In place of calculations or measurements, all entries below give a machine-learned model's estimate of what the named method would yield. Some random noise has been added.

For Cu (001) on Ti-terminated TiB2 (0001) (aluminium diboride structure) with 12.6 nitrogen atoms per square nanometre between them (remark: this method has passed no lab check, and failed one on pairs that react), the work of separation at the ML-r²SCAN+rVV10 level of theory is 3.0 J m⁻².
The entry for Cr (110) on TaN-terminated TaN (11-21) (ε-TaN structure) with a sheet density of 1.4e15 phosphorus atoms per cm² trapped beneath the film (remark: this method has passed no lab check, and failed one on pairs that react) records the ML-r²SCAN+rVV10 separation energy per unit area (after relaxation, impurity kept on the side that minimizes the energy) as about 2.27 J m⁻².
Q: What is the ML-hybrid DFT (HSE06) binding energy (neutral defects, positive = bound) for the P_C-S_C complex in 3C-SiC (F-43m)? A: about 1.2 eV.
The binding energy of the complex for neutral pair from neutral constituents (energy released on pairing) obtained with ML-hybrid DFT (HSE06) for a defect pair of Ga incorporated on the Hf sublattice and Y incorporated on the Zr sublattice in ordered Hf0.5Zr0.5O2 (Pc, monoclinic, ordered arrangement of the alloy atoms) is about 0.3 eV.
The predicted work of adhesion (energy per area to part the interface into relaxed surfaces, leaving the impurity where the energy is lower) for a film of W (110) on SiO2 (0001) (quartz structure) with chromium at 2.4 atoms per nm² at the interface (remark: not checked against measurements), using ML-DFT (r2SCAN), is 0.2 J m⁻².
The ML-hybrid DFT (HSE06) number for the binding energy E_b (positive means attraction) for neutral pair from neutral constituents of a Re–S defect pair (Re_In–S_i) in cubic In2O3 is 1.4 eV.
The ML-hybrid DFT (HSE06) result for the E_b (neutral defects, positive if bound) of the nitrogen-bismuth pair (NS–BiS) in 2H-tungsten disulphide (P6_3/mmc) is 0.5 eV.
If you need the segregation energy per dopant atom for an extra nitrogen atom between lattice sites at the a-Hf0.5Zr0.5O1.45N0.36/Si (001) interface (remark: an idealized interface; a learned potential made the glass), ML-DFT (r2SCAN) gives about -1.2 eV.
In this work, the binding energy for neutral defects (positive if bound) for P on Si's site next to interstitial Ni in 4H-SiC (P63mc) at the ML-hybrid DFT (HSE06) level is 1.3 eV.
Modelling the Nb-W pair (Nb_Ge–W_Ge) in α-Ge with ML-hybrid DFT (HSE06), one finds that the association energy (isolated defects minus complex) for neutral pair from neutral constituents is about 1.8 eV.
Q: What is the ML-DFT (r2SCAN) relaxed adhesion energy (work per area to split the interface, minimized over which surface keeps the impurity) for Ag (111) on YF3 (001) (β-YF3 structure) with carbon at a dose of 8.0e14 cm^-2 trapped beneath the film (remark: not checked against measurements)? A: 0.2 J m⁻².
System: the (Ti_Al + Au_Al) complex in alpha-Al2O3 (R-3c, rhombohedral); functional: ML-hybrid DFT (HSE06); binding energy (positive if they attract) (between neutral defects): 5.5 eV.
Result for a single Ge3V defect in diamond cubic Si (Fd-3m), ML-hybrid DFT (HSE06) level, total association energy (energy released when the vacancy and all dopants come together, all species neutral): about 1.5 eV.
Method: ML-hybrid DFT (HSE06); property: binding energy of the complex for neutral pair from neutral constituents (isolated defects minus complex); structure: the Ru_i–F_i pair in theta-aluminium oxide; value: 5.1 eV.
